{"formula": "BaHfGe2O7", "sg": "C2, #5", "xc": "ML-DFT-r2SCAN", "ε_inf": 3.49}